# Machine-learning estimates for possibly hypothetical materials (not first-principles results)

Compound, Symmetry, Functional, Conduction spin splitting [meV]
monoclinic Sr₂TiCO₆, C2/m, ML-r2SCAN + spin-orbit coupling, 0.0
Fr3Hg2CdF9, P2/m, ML-r2SCAN + spin-orbit coupling, 0.0
orthorhombic Cu₂GeSe₂Sn, Cmc2₁, ML-r2SCAN + spin-orbit coupling, 17.6
trigonal KCaZn₂(YO₃)₂Cl, P-31c, ML-r2SCAN + spin-orbit coupling, 0.0